# ML estimates

compound & symmetry & functional & calculated density [g cm⁻³] \\
\hline
Mg$_{13}$Ir$_{12}$V$_4$Ge$_{16}$ & I$\bar{4}$3m & ML-DFT (PBEsol) & 8.75 \\
LaMoO$_5$ & P2$_1$/c & ML-DFT (r2SCAN) & 4.61 \\
SrAgSn$_3$ & I4mm & ML-DFT (r2SCAN) & 6.56 \\
Ni$_3$Ga$_{13}$ & R3c & ML-DFT (r2SCAN) & 7.19 \\